amorphous In39Si34B27 oxide was studied in ML-r²SCAN+rVV10 (remark: a learned potential made the glass), where its ΔEf equals -2.4 eV per atom. Within ML-HSE06 + spin-orbit coupling, a MgSe/MgS₁₋ₓTeₓ (x = 0.375) heterostructure, strained to GaSb (001) (remark: this method failed a lab check) is found to have a conduction band step from MgSe to MgS₀.₆₂₅Te₀.₃₇₅ of 0.2 eV. Within ML-r2SCAN meta-GGA, Cs₃Ca(CO₃)₂Cl (space group Fd3̄) is found to have a ΔEf of -2.2 eV per atom. WN(101̄0) (P6̄m2)/BiGaO₃(010) (Pcca) was studied in ML-r²SCAN+rVV10 with HSE06 band edges (remark: this method failed a lab check), where its φBn equals 2.0 eV. Within ML-r2SCAN meta-GGA, NbGaAg₂SnO₅ (space group Cm) is found to have a shear modulus of elasticity of 42 GPa. Within ML-r2SCAN meta-GGA, the (010) surface of Ti2TcO6 (space group Pnnm) is found to have an ionisation energy of 6.4 eV. PdAuSn₂ (space group P4/mmm) was studied in ML-r2SCAN meta-GGA, where its plasma frequency equals 7.4 eV. Within ML-r²SCAN+rVV10, amorphous Ge₂₂Sb₈Se₄₆Te₂₄ (remark: a learned potential made the glass) is found to have an E-modulus of 17 GPa.